Compound; Symmetry; Case; Method; Impurity solution energy relative to its pure element [eV]
iridium (Ir); Fm-3m, no. 225; isolated Al impurity; ML-r2SCAN; -1.69